Rough figures, taken from calculations and perturbed at random

approximate r2SCAN gives the interstitial Zr atom in the +2 charge state in Al2O3 (corundum) a migration enthalpy (along [0 0 1]) of 2.89 eV.

approximate HSE06 gives a nitrogen atom occupying an oxygen site next to scandium at a hafnium site in polar orthorhombic HfO2 (remark: the host may rearrange around N_O–Sc_Hf(+4); N_O–Sc_Hf(+4) may not be converged; the host may rearrange around N_O(+5); N_O(+5) may not be converged) a pair binding energy (N_O(+5) + Sc_Hf(-1) → N_O–Sc_Hf(+4)) of 1.7 eV.

approximate HSE06 gives B at a site normally held by Si adjacent to interstitial Mn in diamond cubic Si (remark: at or just beyond a band edge in HSE06) a 0/-1 thermodynamic level below the CBM of -0.11 eV.

approximate HSE06 gives a complex of a Nb atom occupying a Ti site and a H_i interstitial in anatase TiO2 a defect-pair binding energy for Nb_Ti(+1) + H_i(+1) → Nb_Ti–H_i(+2) of -0.16 eV.

approximate HSE06 predicts that the In_Ge-N_Ge complex in germanium has a transition level below conduction band (0/-1) of 0.35 eV.

approximate r2SCAN gives Ti in interstitial configuration, q = +2 in ZrO2 (monoclinic) (remark: If the spin changes on the way, to 2 unpaired electrons, the barrier in HSE06 could be as low as 2.35 eV) a migration barrier (along [1 0 1]) of 2.83 eV.

approximate HSE06 predicts that the nearest-neighbour pair of Ca at a site normally held by Al and a vacant Al site in wurtzite AlN (space group P63mc) (remark: Ca_Al–v_Al(+2) can rearrange into a lower defect; the host may rearrange around Ca_Al–v_Al(+2); Ca_Al–v_Al can rearrange into a lower defect; v_Al can rearrange into a lower defect) has a binding energy (positive if they attract) (Ca_Al(+1) + v_Al(+1) → Ca_Al–v_Al(+2)) of 1.89 eV.

approximate HSE06 gives the Li_Zn substitutional defect and Al at a site normally held by Ga side by side in InGaZnO4 (space group P2/m) (an ordered alloy) a binding energy, neutral complex from neutral partners of 0.54 eV.

approximate HSE06 gives the 1NN complex of Si occupying one C site with one Sc atom in place of a host Si atom in 4H-SiC a binding energy (positive if they attract) (Sc_Si(0) + Si_C(+1) + 2 h⁺ → Sc_Si–Si_C(+3)) of 3.48 eV.

approximate HSE06 gives a complex of C substituting for O and Ge replacing a Ga atom in β-Ga2O3 (remark: C_O–Ge_Ga(+5) may not be converged; the host may rearrange around C_O–Ge_Ga(+5)) an energy released by the reaction C_O(+4) + Ge_Ga(+1) → C_O–Ge_Ga(+5) of -2.05 eV.

approximate HSE06 predicts that the N_O-Cu_i complex in quartz (SiO2) (space group P3221) has a binding energy (attraction positive) for N_O(-1) + Cu_i(+1) → N_O–Cu_i(0) of 2.35 eV.

approximate HSE06 predicts that one Zr atom in place of a host In atom with a single W atom replacing In as its nearest neighbour in bixbyite In2O3 has a binding energy of the complex formed via W_In(+3) + Zr_In(+1) + e⁻ → W_In–Zr_In(+3) of -0.31 eV.

approximate HSE06 gives the interstitial Ti atom in the +2 charge state in InP (zinc-blende, unpaired electrons: 2) a migration barrier (in all three dimensions) of 0.73 eV.

approximate HSE06 gives Mg on B's site next to a vacancy of N in c-BN (remark: v_N can rearrange into a lower defect) a binding energy evaluated at mid-gap of 3.66 eV.

approximate r2SCAN gives Ge_i in the +2 charge state in MgO (rock-salt) an energy barrier for diffusion (excluding formation) (in all three dimensions) of 1.63 eV.

approximate HSE06 gives O atom at an interstitial site with charge 0 in InGaAs2 (ordered zinc-blende) a long-range migration barrier (within the (0 0 1) plane) of 2.36 eV.

approximate HSE06 predicts that the first-neighbour pair formed by the Mn_Ga substitutional defect and a single P atom replacing N in hexagonal GaN has a position of the +1/0 level above the VBM of 0.95 eV.

approximate HSE06 gives the first-neighbour pair formed by N occupying one As site and the Mg-on-Ga substitution in zinc-blende GaAs a binding energy when E_F lies at the conduction band's bottom of 0.64 eV.

approximate HSE06 predicts that the first-neighbour pair formed by Ga substituting for Hf and La occupying one Zr site in Hf0.5Zr0.5O2 in hafnia's polar orthorhombic form, with Hf and Zr in alternate (001) planes (remark: some electrons of Ga_Hf–La_Zr(-4) may be the host's own; the host may rearrange around Ga_Hf–La_Zr(-4)) has a -2/-4 thermodynamic level (from VBM) of 5.53 eV.

approximate HSE06 predicts that the Si_Sb substitutional defect with the Sb vacancy as its nearest neighbour in zinc-blende GaSb (space group F-43m) (remark: Si_Sb–v_Sb(-2) can rearrange into a lower defect; the host may rearrange around Si_Sb–v_Sb(-2); Si_Sb–v_Sb can rearrange into a lower defect; v_Sb(-1) can rearrange into a lower defect; v_Sb can rearrange into a lower defect) has a binding energy at E_F = the conduction band's bottom of -0.51 eV.

approximate HSE06 gives a complex of C substituting for Si and C on the Si sublattice at nearest-neighbour separation in beta-Si3N4 (space group P63/m) a Fermi-level-dependent binding energy at mid-gap of -0.27 eV.

approximate HSE06 gives a Mg atom occupying a C site beside Ge replacing a C atom in C (space group Fd-3m) a transition level above valence band (0/-1) of 4.81 eV.

approximate HSE06 predicts that the nearest-neighbour pair of the Cl-on-Se substitution and a vacancy on the Se sublattice in 2H-WSe2 has a defect-pair binding energy for Cl_Se(+1) + v_Se(-1) → Cl_Se–v_Se(0) of 0.38 eV.

approximate HSE06 predicts that the first-neighbour pair formed by one Zr atom in place of a host Y atom and substitutional Ca on the Y site in bixbyite Y2O3 has an association energy for Ca_Y(-1) + Zr_Y(-1) → Ca_Y–Zr_Y(-2) of -0.44 eV.